Within an ML model of a learned potential, amorphous 32.9La<sub>2</sub>O<sub>3</sub>-63SiO<sub>2</sub>-4.1Sc<sub>2</sub>O<sub>3</sub> (mol%) is found to have a density (d) of 4.59 g/cm^3.
monoclinic Ba<sub>7</sub>Hf<sub>2</sub>Cr<sub>2</sub>Ru<sub>2</sub>O<sub>22</sub> in P2<sub>1</sub> was studied in ML-r2SCAN, quasi-harmonic to first order, where its average linear CTE at room temperature (r2SCAN) equals 10.5 ppm/K.
InGaSb<sub>2</sub>(100) [P-4m2] [zincblende (110)] on top of HfO<sub>2</sub>(110) [Pca2<sub>1</sub>] was studied in ML-r2SCAN+rVV10 with HSE06 band edges, where its valence band step from the substrate to the film equals 3.78 eV.
Within ML-DD-RSH-CAM, an I dopant on a Te site in rhombohedral TeSe<sub>2</sub> in R-3m (remark: further charges may be stable) is found to have a (1+/0) charge transition level above the VBM of 0.39 eV.
amorphous Si<sub>0.54</sub>Mg<sub>0.27</sub>B<sub>0.1</sub>Ca<sub>0.09</sub>O<sub>1.117</sub>N<sub>0.315</sub> was studied in ML-r2SCAN+rVV10 (remark: a learned potential made the glass), where its elastic modulus equals 101 GPa.
amorphous Ga39Si6Sb4Se38Te13 was studied in ML-r2SCAN+D3 (remark: a learned potential made the glass), where its energy of formation per atom equals -0.45 eV atom⁻¹.
CdNi4O8 in C2/m was studied in ML-r2SCAN+U, where its ΔH<sub>f</sub> equals -0.93 eV atom⁻¹.
Within ML-DFT-r2SCAN, hexagonal U<sub>2</sub>W in P6/mmm is found to have an electrical resistivity at 300 K of 56 μΩ·cm.
A neutral Zn vacancy in tetragonal Tb<sub>2</sub>MnZn in P4/mmm (Zn-rich conditions) was studied in ML-r2SCAN+rVV10, where its E<sub>form</sub> equals 1.37 eV.
Within ML-r2SCAN with HSE06 band edges, a Pb dopant on a Bi site in cubic DyNiBi in F-43m (remark: further charges may be stable; 4f levels left out) is found to have a (0/1-) charge transition level above the VBM of 0.01 eV.
Within ML-DFT-r2SCAN, Sc3CoC4 on Ge(111) is found to have an interface energy of 0.14 J m-2.
Within ML-DFT-r2SCAN, the orthorhombic Re<sub>7</sub>MnB<sub>16</sub>(001) surface in Pmma is found to have an oxygen adsorption energy calculated with the r²SCAN functional of -0.53 eV.